README: all listed values are machine-learned estimates of what the stated method would give and should not be cited as calculations or measurements. Some random noise has been added.

In this work, the complex binding energy (positive if bound) for neutral pair from neutral constituents for Co$_\text{Si}$-Ca$_\text{Si}$ in zincblende GeSi (ordered alloy) at the ML-estimated DFT-HSE06 level is 0.87 eV.
We consider an arsenic-for-silicon substitution complexed with a nickel-for-silicon substitution in zinc-blende SiGe (ordered arrangement of the alloy atoms), for which the ML-estimated DFT-HSE06 binding energy (positive if they attract) (between neutral defects) is 1.47 eV.
ML-estimated DFT-HSE06 E_b (> 0 is attractive) for neutral defects for a pair made of vanadium at a substitutional site and zinc at a substitutional site in diamond cubic Si: about 1.32 eV.
For α-germanium containing Pt at an interstitial site attached to the vacancy-centred Se4V cluster, ML-estimated DFT-HSE06 gives the attachment energy (one extra neutral interstitial joining a neutral cluster, positive if bound) as 1.6 eV.
For a H–N defect pair (H_i–N_i) in zinc blende Si0.5Ge0.5 (F-43m, ordered arrangement of the alloy atoms), the ML-estimated DFT-HSE06 pairing energy for neutral defects (energy released on pairing) is 2.59 eV.
According to ML-estimated DFT-HSE06, the E_bind for neutral pair from neutral constituents (energy released on pairing) for the (Na_{i} + Ni_{Ge}) complex in zinc blende SiGe (ordered alloy) equals 1.3 eV.
Method: ML-estimated DFT-HSE06; property: complex binding energy (neutral defects, > 0 is attractive); structure: Nb on Si's site next to interstitial Zr in diamond cubic Si (Fd-3m); value: 1.9 eV.
Evaluating the complex binding energy (isolated defects minus complex) for neutral pair from neutral constituents for H on Ge's site next to Se on Si's site in zinc-blende SiGe (F-43m, an ordered alloy) with ML-estimated DFT-HSE06 gives 2.63 eV.
The entry for the defect in diamond-cubic Ge made by adding an interstitial Na atom to the vacancy-centred B4V cluster records the ML-estimated DFT-HSE06 interstitial trapping energy (energy before capture minus energy after, neutral charge states throughout) as 2.7 eV.
Next is a single B interstitial bound to a single Be2V defect in Si-I (remark: all defects neutral), where ML-estimated DFT-HSE06 puts the stepwise interstitial binding energy at about 4.36 eV.
Checked the ML-estimated DFT-HSE06 pairing energy (isolated defects minus complex) for neutral pair from neutral constituents for the V_Ge-Ni_Ge associate in germanium and got 1.1 eV.
